# Values estimated by a neural network for real and hypothetical materials

amorphous Sn71Hf19Ta10 oxide by ML-r2SCAN meta-GGA (remark: a learned potential made the glass) → static relative permittivity 15.7
non-crystalline Se-Te-Ge (22 at.% Te and 19 at.% Ge, balance Se) by ML-r2SCAN meta-GGA (remark: a learned potential made the glass) → static relative permittivity 11.6
amorphous Al91Zr9 oxide by ML-r2SCAN meta-GGA (remark: a learned potential made the glass) → static relative permittivity 9.8
amorphous La71B22Si7 oxide by ML-r2SCAN meta-GGA (remark: a learned potential made the glass) → static relative permittivity 20.4
amorphous Si74La13K13 oxynitride with 59% N by ML-r2SCAN meta-GGA (remark: a learned potential made the glass) → static relative permittivity 9.9
non-crystalline tin germanium zinc oxide (Sn$_{0.62}$Ge$_{0.27}$Zn$_{0.11}$O$_{1.89}$) by ML-r2SCAN meta-GGA (remark: a learned potential made the glass) → static relative permittivity 13.1
non-crystalline Si$_{31.3}$Zr$_{3.1}$O$_{59}$N$_{6.6}$ by ML-r2SCAN meta-GGA (remark: a learned potential made the glass) → static relative permittivity 4.89
non-crystalline Al$_{32.1}$La$_{6.7}$Y$_{5.8}$O$_{32.7}$N$_{22.7}$ by ML-r2SCAN meta-GGA (remark: a learned potential made the glass) → static relative permittivity 13.9
non-crystalline Ti$_{32.7}$Sr$_{3.6}$O$_{52.8}$N$_{10.8}$ by ML-r2SCAN meta-GGA (remark: a learned potential made the glass) → static relative permittivity 30.7
non-crystalline zirconium hafnium tantalum oxide (Zr$_{0.46}$Hf$_{0.32}$Ta$_{0.22}$O$_{2.11}$) by ML-r2SCAN meta-GGA (remark: a learned potential made the glass) → static relative permittivity 21.3
amorphous B51In45Ni4 oxide by ML-r2SCAN meta-GGA (remark: a learned potential made the glass) → static relative permittivity 10.0
non-crystalline Ge-Te-Sb (31 at.% Te and 13 at.% Sb, balance Ge) by ML-r2SCAN meta-GGA (remark: a learned potential made the glass) → static relative permittivity 30.9
non-crystalline Si-B-Zr-O (cation ratio Si:B:Zr = 80:14:6) by ML-r2SCAN meta-GGA (remark: a learned potential made the glass) → static relative permittivity 4.10
amorphous Nb67Sr33 oxide by ML-r2SCAN meta-GGA (remark: a learned potential made the glass) → static relative permittivity 17.8
non-crystalline Bi-Pb-O (cation ratio Bi:Pb = 90:10) by ML-r2SCAN meta-GGA (remark: a learned potential made the glass) → static relative permittivity 24.4
non-crystalline Te-Se-Bi (44 at.% Se and 7 at.% Bi, balance Te) by ML-r2SCAN meta-GGA (remark: a learned potential made the glass) → static relative permittivity 27.8
amorphous Ti66C17Hf17 oxide by ML-r2SCAN meta-GGA (remark: a learned potential made the glass) → static relative permittivity 22.7
amorphous Hf61Mo23Ti16 oxide by ML-r2SCAN meta-GGA (remark: a learned potential made the glass) → static relative permittivity 18.7
non-crystalline Si-Ta-O (cation ratio Si:Ta = 83:17) by ML-r2SCAN meta-GGA (remark: a learned potential made the glass) → static relative permittivity 5.08
non-crystalline Zr-Lu-O (cation ratio Zr:Lu = 95:5) by ML-r2SCAN meta-GGA (remark: a learned potential made the glass) → static relative permittivity 23.8
non-crystalline Ge-Nb-Te (28 at.% Nb and 18 at.% Te, balance Ge) by ML-r2SCAN meta-GGA (remark: a learned potential made the glass) → static relative permittivity 21.9
amorphous Fe69Zr20Si11 oxynitride with 42% N by ML-r2SCAN meta-GGA (remark: a learned potential made the glass) → static relative permittivity 18.6
amorphous Ti39Nb35Ta26 oxide by ML-r2SCAN meta-GGA (remark: a learned potential made the glass) → static relative permittivity 24.6
non-crystalline Sb-N (7 at.% N, balance Sb, ρ = 2.383 g/cm³) by ML-r2SCAN meta-GGA (remark: a learned potential made the glass) → static relative permittivity 28.5